These calculated values have been blurred a little, so none is exact

## GaN, defect pair of aluminum incorporated on the gallium sublattice and boron incorporated on the gallium sublattice
approximate HSE06 results
binding energy E_b for (Al_Ga-B_Ga)^+1 formed from Al_Ga^0 + B_Ga^+1 (energy released on pairing): 0.42 eV

## 2H-WSe2, hydrogen at an interstitial site
approximate HSE06 results
(0/+1) thermodynamic transition level above the valence band edge: 1 eV

## 3C-SiC, interstitial molybdenum diffusion, charge state +1, unpaired electrons: 1
approximate r2SCAN results
energy barrier for three-dimensional migration: 1.46 eV

## ordered Hf0.5Zr0.5O2 (space group Pc), defect pair of lanthanum incorporated on the hafnium sublattice and tungsten incorporated on the hafnium sublattice, ordered alloy
approximate HSE06 results
remark: some electrons of La_Hf–W_Hf(-4) may be the host's own
(-4/-2) thermodynamic transition level above the valence band edge: 5.14 eV

## rutile TiO2, defect pair of gallium incorporated on the titanium sublattice and gallium incorporated on the titanium sublattice
approximate HSE06 results
remark: sensitive to the host's soft mode; Ga_Ti–Ga_Ti can rearrange into a lower defect
(-2/0) thermodynamic transition level above the valence band edge: -0.16 eV

## GeO2 (space group P42/mnm), Ta migration by the interstitial mechanism, rutile, charge +3
approximate r2SCAN results
E_m along [0 0 1]: 2.78 eV

## Si, defect pair of a substitutional arsenic dopant and a substitutional platinum dopant
approximate HSE06 results
binding energy E_b for (As_Si-Pt_Si)^0 formed from As_Si^+1 + Pt_Si^-1 (energy released on pairing): 0.72 eV

## monoclinic Ga2O3, defect pair of a missing oxygen atom and a missing oxygen atom
approximate HSE06 results
binding energy E_b for E_F = E_v + E_g/2 (energy released on pairing): -0.95 eV